Machine-learning estimates, not calculations

We ran ML-predicted HSE06 on the 1NN complex of Pt occupying one C site with Pd substituting for Si in 4H-SiC (P63mc) and found that its binding energy, neutral complex from neutral partners is 2.74 eV.
We ran surrogate HSE06 on the Ge_Al-Al_i pair in wurtzite AlN and found that its binding energy when E_F lies at the conduction band's bottom is 1.98 eV.
We ran ML-predicted r2SCAN on mobile interstitial Ba in the +2 charge state in orthorhombic Si2N2O and found that its migration barrier is 1.39 eV.
We ran ML-r2SCAN on Mo atom at an interstitial site carrying total charge +1 in ZnTe (F-43m) (zinc-blende) and found that its long-range migration barrier is 0.6 eV.